Learned estimates of DFT results (not first-principles results)

Formula	Space group	Method	Remark	Result
Sr3Fe4O9	Pm	ML-DFT (r2SCAN)	-	shear modulus G 48.6 GPa
CuIn₂Pd₉	I4̄, no. 82	ML-DFT (r2SCAN)	-	plasma energy ħω_p 3.96 eV
S₁₈Sn₁₁	P1, no. 1	ML-r2SCAN+U	-	bulk elastic modulus 26.1 GPa
HfSb on amorphous ZrO2	-	ML-DFT (r2SCAN)	a learned potential made the glass; this method failed a lab check	effective work function 3.77 eV
Pt3Sn(111) on N-ended Ta2N(−12−11) (ε-Fe2N structure)	-	ML-r2SCAN+rVV10	this method failed a lab check	work of separation 3.39 J/m2
Zn₂₅Te₅₉Se₁₆ glass (at.%)	-	ML-r2SCAN+rVV10	a learned potential made the glass	density 5.39 g/cm3
KLi₂NaS₈Ta₄	Imm2, no. 44	ML-r2SCANh	-	electronic part of the relative permittivity (εel) 8.8
P₁₉S₈₁ glass (at.%)	-	ML-r2SCAN+rVV10	a learned potential made the glass	formation energy relative to the pure elements -0.08 eV atom⁻¹
Si(111)–Zr₅Pb₃ interface	-	ML-r2SCAN with HSE06 band edges	this method failed a lab check	φBn 0.33 eV
M′-fergusonite-structured YTaO₄(010)–Tl(0001) interface	-	ML-r2SCAN+rVV10	this method failed a lab check	work of separation 0.38 J/m2
amorphous Sb26Se74	-	ML-hybrid DFT (HSE06)	a learned potential made the glass	predicted energy gap excluding band tails 1.39 eV
H₈N₂O₂SSi₆	P1̄, no. 2	ML-r2SCAN+rVV10	-	electron band mass 2.20 m0